Estimates for ideal, clean interfaces

At the ML-estimated r²SCAN+rVV10 level, the palladium (111)/α-silicon nitride-type silicon nitride (10−10) interface (remark: this method failed its lab check) shows an ideal work of separation of 2.51 J/m^2.

According to ML-estimated r²SCAN+rVV10, R-3m Ca2PI (0001) on a P3_121 tellurium (10-10) substrate has an ideal work of separation of 0.16 J/m^2.

According to ML-estimated r²SCAN+rVV10, the lanthanum (001)/magnesium fluoride (101) interface (remark: this method failed a lab check: a work of adhesion's change between two substrates) has an ideal work of separation of 0.71 J/m^2.

At the ML-estimated r²SCAN+rVV10 level, Cmcm tantalum monoboride (010) on an Im-3m lithium (110) substrate shows an ideal work of separation of 2.45 J/m^2.

At the ML-estimated r²SCAN+rVV10 level, P6_3/mcm Zr5Si3 (10-10) on a P6/mmm ytterbium disilicide (10-11) substrate shows an ideal work of separation of 2.75 J/m^2.

According to ML-estimated r²SCAN+rVV10, I4/mcm pentaniobium trisilicide (100) on a Fm-3m zirconium dodecaboride (100) substrate has an ideal work of separation of 4.84 J/m^2.

According to ML-estimated r²SCAN+rVV10, P63/mmc Zr2InN(10-10) on Cmc21 WP2(010) has an ideal work of separation of 1.88 J/m^2.

According to ML-estimated r²SCAN+rVV10, the rhodium (111)/cadmium fluoride (111) interface (remark: this method failed a lab check: a work of adhesion's change between two substrates) has an ideal work of separation of 0.98 J/m^2.

At the ML-estimated r²SCAN+rVV10 level, P-3m1 platinum diselenide (0001) on a R3m Sb2TeSe2 (0001) substrate (remark: this method failed a lab check: work of separation) shows an ideal work of separation of 0.31 J/m^2.

According to ML-estimated r²SCAN+rVV10, Pm-3m TmIn3(111) on I4/mcm TiSb2(112) has an ideal work of separation of 1.64 J/m^2.

At the ML-estimated r²SCAN+rVV10 level, Im-3m sodium (100) on a F-43m aluminum arsenide (100) substrate (remark: this method failed a lab check: work of separation) shows an ideal work of separation of 1.29 J/m^2.

According to ML-estimated r²SCAN+rVV10, P6_3/mmc AuSn (0001) on a F-43m cadmium selenide (111)A substrate (remark: this method failed a lab check: work of separation) has an ideal work of separation of 1.18 J/m^2.

At the ML-estimated r²SCAN+rVV10 level, Cmcm zirconium pentatelluride (010) on a P-62m tantalum nitride (10-10) substrate shows an ideal work of separation of 1.4 J/m^2.

According to ML-estimated r²SCAN+rVV10, Fm-3m PrH2(110) on P42/mnm MnF2(110) (remark: this method failed a lab check: work of separation) has an ideal work of separation of 1.42 J/m^2.

At the ML-estimated r²SCAN+rVV10 level, P-31c Ti6O(0001) on Pm-3m Pd3Sn(111) shows an ideal work of separation of 4.55 J/m^2.

According to ML-estimated r²SCAN+rVV10, Fd-3m silicon (111) on a P-31m calcium metaantimonate (10-11) substrate has an ideal work of separation of 2.44 J/m^2.

At the ML-estimated r²SCAN+rVV10 level, Pm-3m FeNi3 (100) on a P6_422 tantalum disilicide (0001) substrate shows an ideal work of separation of 5.38 J/m^2.

At the ML-estimated r²SCAN+rVV10 level, I41/amd Sn(110) on Pnnm RuAs2(001) (remark: this method failed a lab check: work of separation) shows an ideal work of separation of 1.78 J/m^2.

According to ML-estimated r²SCAN+rVV10, I41/amd Sn(100) on P63/mmc Ti(10-10) has an ideal work of separation of 3.14 J/m^2.

At the ML-estimated r²SCAN+rVV10 level, Fm-3m yttrium monoselenide (100) on a P4/mmm titanium aluminide (110) substrate shows an ideal work of separation of 2.02 J/m^2.

At the ML-estimated r²SCAN+rVV10 level, I4_1/amd tungsten monoboride (001) on a R32 trinickel diselenide (10-11) substrate shows an ideal work of separation of 1.79 J/m^2.

At the ML-estimated r²SCAN+rVV10 level, Fddd scandium(III) selenide (001) on a Fm-3m ceria (110) substrate shows an ideal work of separation of 1.07 J/m^2.

At the ML-estimated r²SCAN+rVV10 level, Amm2 barium titanate (100) on a P-3m1 MgAl2C2 (0001) substrate shows an ideal work of separation of 2.2 J/m^2.

At the ML-estimated r²SCAN+rVV10 level, Pm-3m polonium (100) on a Pn-3m silver oxide (110) substrate (remark: this method failed a lab check: work of separation) shows an ideal work of separation of 1.1 J/m^2.

At the ML-estimated r²SCAN+rVV10 level, Pm-3m HoHg (100) on a Fm-3m copper (111) substrate shows an ideal work of separation of 2.96 J/m^2.

At the ML-estimated r²SCAN+rVV10 level, P4/mbm V3B2(201) on P63/mmc CaIn2P2(10-10) (remark: this method failed a lab check: work of separation) shows an ideal work of separation of 1.75 J/m^2.

At the ML-estimated r²SCAN+rVV10 level, Fd-3m MgCu2(100) on P63/mmc V2AlC(0001) shows an ideal work of separation of 3.67 J/m^2.

At the ML-estimated r²SCAN+rVV10 level, Im-3m sodium (100) on a Fm-3m palladium (111) substrate shows an ideal work of separation of 1.9 J/m^2.

According to ML-estimated r²SCAN+rVV10, Fm-3m Co2MnSn(100) on P63/mmc AuSn(10-10) has an ideal work of separation of 2.72 J/m^2.

According to ML-estimated r²SCAN+rVV10, Pm-3n Nb3Au(100) on Fm-3m PbTe(100) (remark: this method failed a lab check: work of separation) has an ideal work of separation of 1.94 J/m^2.

According to ML-estimated r²SCAN+rVV10, Pm-3m ruthenium aluminide (110) on a P4/nmm lanthanum oxyfluoride (100) substrate (remark: this method failed a lab check: work of separation) has an ideal work of separation of 1.25 J/m^2.

At the ML-estimated r²SCAN+rVV10 level, P6_3/mmc lanthanum (0001) on a Pm-3m TbZn (111) substrate shows an ideal work of separation of 2.13 J/m^2.